Estimates, from a fitted model

Table. ML-estimated volume per atom [Å³/atom].
Pt$_2$CuCr, 13.84
Ta2MgSe6 (space group Pbcn), 22.8
CuScTiS4 (space group Fd-3m), 18.80
KZrNO$_3$F$_4$, 14.44
H$_8$PtC$_4$Te$_2$O$_2$, 12.94
Sm$_3$MnP$_5$, 20.1
Cs$_3$Co$_2$O$_4$, 22.5
Ce$_2$(MoO$_4$)$_3$, 15.55